Surrogate-model predictions

ML-predicted r2SCAN+rVV10 predicts that the hexagonal YCu5(11-21)/hexagonal Dy(10-11) interface has a W_sep of 2.74 J/m².
ML-predicted r2SCAN+rVV10 gives the cubic YMg(111)/cubic LaMg(111) interface a W_sep of 2.35 J/m².
ML-predicted r2SCAN+rVV10 predicts that Fm-3m ScB12(110) on P42/mnm V8N(100) has a W_sep of 6.04 J/m².
ML-predicted r2SCAN+rVV10 gives the ε-Cu15Si4(110)/half-Heusler NdPdBi(110) interface (remark: this method failed a lab check: work of separation) a W_sep of 2.17 J/m².